AcScOS2 [P4/nmm] / ML-r2SCAN+rVV10 / hole effective mass along [001]: 4.5 m_e
orthorhombic ClI [Cmcm] / ML-r2SCAN+rVV10 / hole effective mass along [001]: 0.74 m_e
monoclinic Ce2S5Tl2 [C2/m] / ML-r2SCAN+rVV10 / hole effective mass along [001]: 1.42 m_e
triclinic AgBa2LiTe6Y2 [P-1] / ML-r2SCAN+rVV10 / hole effective mass along [001]: 0.64 m_e
N12Na10O12Pb3 [C2/c] / ML-r2SCAN+rVV10 / hole effective mass along [001]: 5.4 m_e
triclinic AlGe5K2Li2NaS14 [P-1] / ML-DFT-r2SCAN / hole effective mass along [001]: 3.4 m_e
hexagonal ordered SnSe0.75S0.25 [P63mc] / ML-r2SCAN+rVV10 / hole effective mass along [001]: 0.44 m_e
triclinic AsBH7PRa [P-1] / ML-r2SCAN+rVV10 / hole effective mass along [001]: 1.33 m_e
orthorhombic CsO6PtPu [Imma] / ML-DFT-r2SCAN / hole effective mass along [001]: 3.9 m_e
rhombohedral BiCeO3 [R3c] / ML-DFT-r2SCAN / hole effective mass along [001]: 27.9 m_e
orthorhombic CaCuPuTe3 [Cmcm] / ML-DFT-r2SCAN / hole effective mass along [001]: 1.01 m_e
tetragonal BaMg3O12Ti4 [P4/mmm] / ML-DFT-r2SCAN / hole effective mass along [001]: 2.89 m_e
monoclinic BK3N2 [P21/c] / ML-DFT-r2SCAN / hole effective mass along [001]: 7.2 m_e
orthorhombic AsHN2 [P212121] / ML-DFT-r2SCAN / hole effective mass along [001]: 1.75 m_e
orthorhombic As2Be3Li3P [Cmme] / ML-r2SCAN+rVV10 / hole effective mass along [001]: 1.23 m_e
monoclinic Cd3F8Rb2 [C2/m] / ML-DFT-r2SCAN / hole effective mass along [001]: 8.0 m_e